| Formula | Theory | Remark | Result |
|---|---|---|---|
| amorphous Ge0.9Al0.1O1.95 on GaN | ML-r²SCAN with hybrid band edges | a learned potential made the glass; this method failed a lab check | conduction band offset (CBO, Ge0.9Al0.1O1.95 relative to GaN) 1.10 eV |
| amorphous Nd0.6Lu0.4O1.5 on monolayer MoTe2 | ML-r²SCAN with hybrid band edges | a learned potential made the glass; this method failed a lab check; 4f levels left out | conduction band offset (CBO, Nd0.6Lu0.4O1.5 relative to MoTe2) 2.94 eV |
| a-Ta0.8Si0.2O2.4/1L WSe2 gate stack | ML-r²SCAN with hybrid band edges | a learned potential made the glass; this method failed a lab check | conduction band offset (CBO, Ta0.8Si0.2O2.4 relative to WSe2) 0.28 eV |
| a-Zn0.9Ta0.1O0.7N0.3/GaN gate stack | ML-r²SCAN with hybrid band edges | a learned potential made the glass; this method failed a lab check | conduction band offset (CBO, Zn0.9Ta0.1O0.7N0.3 relative to GaN) -0.47 eV |
| amorphous Ga0.9Ta0.1O1.6 on GaAs | ML-r²SCAN with hybrid band edges | a learned potential made the glass; this method failed a lab check | conduction band offset (CBO, Ga0.9Ta0.1O1.6 relative to GaAs) 0.21 eV |
| amorphous Sr0.7Ga0.3O1.5 on GaN | ML-r²SCAN with hybrid band edges | a learned potential made the glass; this method failed a lab check | conduction band offset (CBO, Sr0.7Ga0.3O1.5 relative to GaN) 1.38 eV |
| a-Nb2Ti2O9/GaSb gate stack | ML-r²SCAN with hybrid band edges | a learned potential made the glass; this method failed a lab check | conduction band offset (CBO, Nb2Ti2O9 relative to GaSb) 0.74 eV |
| a-Ta0.8Hf0.2O2.06N0.23/GaN gate stack | ML-r²SCAN with hybrid band edges | a learned potential made the glass; this method failed a lab check | conduction band offset (CBO, Ta0.8Hf0.2O2.06N0.23 relative to GaN) 1.11 eV |
| a-B0.5Ti0.5O1.5N0.17/4H-SiC gate stack | ML-r²SCAN with hybrid band edges | a learned potential made the glass; this method failed a lab check | conduction band offset (CBO, B0.5Ti0.5O1.5N0.17 relative to 4H-SiC) 0.14 eV |
| amorphous Al0.7Ta0.3O1.8 on InAs | ML-r²SCAN with hybrid band edges | a learned potential made the glass; this method failed a lab check | conduction band offset (CBO, Al0.7Ta0.3O1.8 relative to InAs) 3.36 eV |
| a-Si0.9B0.1O0.43N1.01/4H-SiC gate stack | ML-r²SCAN with hybrid band edges | a learned potential made the glass; this method failed a lab check | conduction band offset (CBO, Si0.9B0.1O0.43N1.01 relative to 4H-SiC) 2.07 eV |
| a-Nd0.6B0.4O1.09N0.27/InGaAs2 gate stack | ML-r²SCAN with hybrid band edges | a learned potential made the glass; this method failed a lab check; 4f levels left out | conduction band offset (CBO, Nd0.6B0.4O1.09N0.27 relative to InGaAs2) 2.79 eV |